It is known that RuBa4O6 has an ML-estimated coefficient of thermal conductivity of 1.89 W m⁻¹ K⁻¹.
The ML-estimated bulk modulus B of Rh5SiB2 [I4/mcm] is close to 244 GPa.